Approximate values from a learned model for possibly hypothetical materials.

When monoclinic Rb₄MgMnZnAs₂Au (space group No. 9) is calculated with ML-r²SCAN, quasi-harmonic to first order, the r²SCAN orientation-averaged coefficient of linear thermal expansion at 300 K is 24.1 10⁻⁶/K.
We ran ML-DFT-r2SCAN on crystalline NbRu/HfO₂, interfacial oxygen 4.5 nm⁻² (remark: a learned potential made the glass) and found that its unrelaxed work of separation is 3.16 J m-2.
We ran ML-r²SCAN+rVV10 with HSE06 band edges on Tl(0001) on LaScO3(001) (orthorhombic perovskite structure) and found that its n-type barrier height is 2.41 eV.
We ran ML-r²SCAN+rVV10 on Sr2CdAs2 (space group Cmc21) and found that its directionally averaged lattice thermal conductivity κ_l at 300 K for a monoisotopic composition (Peierls–Boltzmann equation, r2SCAN) is 1.90 W/mK.
When a (121)-oriented orthorhombic barium hydride surface (from the bulk band edges) is calculated with ML-DFT-HSE06, the IP is 5.12 eV.
We ran ML-DFT-HSE06 on orthorhombic Na₉Sb₃SeS₉O₂ (space group No. 36) and found that its estimated band gap is 3.06 eV.
When a (112)-oriented tetragonal HfTi₂Ga surface (space group No. 123) is calculated with ML-DFT-r2SCAN, the work function Φ is 4.19 eV.
When amorphous Ge43Se49Te8 is calculated with ML-r²SCAN with HSE06's shift (remark: a learned potential made the glass; this method failed a lab check), the estimated Tauc gap energy E_T is 0.99 eV.
We ran ML-r²SCAN+rVV10 on Si₃₅.₁Al₂.₂O₄₀.₇N₂₁.₉ glass (remark: a learned potential made the glass) and found that its Young's modulus is 131 GPa.
We ran ML-r²SCAN with HSE06 band edges on the AuCu/diamond(111) metal-semiconductor junction (remark: this method failed a lab check) and found that its n-type barrier height is 4.09 eV.
We ran ML-r²SCAN+rVV10 with HSE06 band edges on ZrS₃ monolayer supported on TaN(100) (remark: this method failed a lab check) and found that its n-type barrier height is 0.06 eV.
When a Ga substitutional on Y in cubic yttrium carbonate (space group No. 199) (in the growth that favours it most) is calculated with ML-r²SCAN with HSE06 band edges (remark: further charges may be stable), the formation energy ΔE_f with the Fermi level at the center of the bandgap is 1.16 eV.
We ran ML-r²SCAN+rVV10 on AgGaCl4 (space group P21/c) and found that its CBM effective mass is 0.47 m_0.
We ran ML-r²SCAN+rVV10 on monoclinic BaSr₃Pd₂ (space group No. 12) and found that its estimated band gap is 0.00 eV.
We ran ML-DFT-r2SCAN on a (101̄1)-oriented hexagonal PdBi surface (space group No. 194) and found that its surface energy per unit area is 0.73 J m-2.
When a Li substitutional on Ca in orthorhombic calcium silicon nitride (space group No. 61) is calculated with ML-DD-RSH-CAM (remark: further charges may be stable), the (0/−) thermodynamic transition level above the valence band edge is 0.82 eV.